All results below come from a machine-learned surrogate that estimates what the named method would give; none is a calculation or measurement. Some random noise has been added.

System: a single Au interstitial located at the Si(001)/amorphous Ba0.8La0.2O1.1 boundary (remark: an idealized interface; a learned potential made the glass); functional: surrogate r2SCAN; segregation energy per dopant atom: about -2.6 eV.
The surrogate r2SCAN result for the bulk-to-interface segregation energy of an interface between Be and Si(110) containing a single N interstitial (remark: an idealized interface) is -2.64 eV.
As for the Hf_i defect sitting between the amorphous Lu0.8Ti0.2O1.6 film and the Si(001) surface (remark: an idealized interface; a learned potential made the glass), the energy of segregation (dopant at the optimal interface site minus dopant in the semiconductor) with surrogate r2SCAN comes out at -3.11 eV.
In this work, the segregation energy per dopant atom for the amorphous Ga2O3/Si3Ge(001) interface with Al substituting for Si (remark: an idealized interface; a learned potential made the glass) at the surrogate r2SCAN level is -0.8 eV.
The short answer is that the surrogate r2SCAN best-site segregation energy (interface minus semiconductor interior) for one vanadium atom in an interstitial position at the Pt2Ge (Fe2P type)/Ge(111) interface (remark: an idealized interface) is -2.6 eV.
When substitutional As where amorphous Ta0.7La0.3O2.2 meets Si(001) (remark: an idealized interface; a learned potential made the glass) is treated with surrogate r2SCAN, the segregation energy per atom (most stable interface position minus a position inside the semiconductor) is -0.39 eV.
For an extra Au atom between lattice sites at the plane of contact between HfC and SiGe(001) (remark: an idealized interface), the surrogate r2SCAN segregation energy (best interface site versus semiconductor bulk, negative values favour pile-up) is -2.9 eV.
Within surrogate r2SCAN, the bulk-to-interface segregation energy for a substitutional C atom where TaN meets Si(111) (remark: an idealized interface) comes to -1.0 eV.
Density functional theory with surrogate r2SCAN puts the segregation energy (energy change on moving the dopant from inside the semiconductor to its most stable interface site) for an interstitial Mn atom at the interface between amorphous Hf0.7Al0.3O1.59N0.18 and SiGe(001) (remark: an idealized interface; a learned potential made the glass) at -0.6 eV.
Within surrogate r2SCAN, the solute segregation energy (energy with the dopant at its preferred interface site less that with it in the semiconductor) for a single Ni interstitial at the plane of contact between V3Ge and Si(001) (remark: an idealized interface) comes to -1.6 eV.
Surrogate r2SCAN predicts the interfacial segregation energy (energy at the preferred interface site, taking the semiconductor interior as zero) for interstitial Mn at the buried interface of LaSi2-covered SiGe(110) (remark: an idealized interface) to be about -1.6 eV.
Based on surrogate r2SCAN, the interfacial segregation energy for Sb occupying one Si site sitting between the GdSi2 (ThSi2 type) film and the Si(110) surface (remark: an idealized interface) is estimated at about -1.0 eV.
The segregation energy (final minus initial energy as the dopant leaves the semiconductor interior for the best interface site) obtained with surrogate r2SCAN for Sb substituting for Ge at the interface between ZrGe2 (C49) and Ge(001) (remark: an idealized interface) is -1.4 eV.
Using surrogate r2SCAN, we find that the segregation energy (energy change on moving the dopant from inside the semiconductor to its most stable interface site) for a substitutional Zn atom sitting between the Ir2Si film and the Si(111) surface (remark: an idealized interface) is -0.9 eV.
The entry for C occupying one Si site at the interface of amorphous SiO2 on Si(001) (remark: an idealized interface; a learned potential made the glass) records the surrogate r2SCAN segregation energy (best interface site versus semiconductor bulk, negative values favour pile-up) as -1.0 eV.
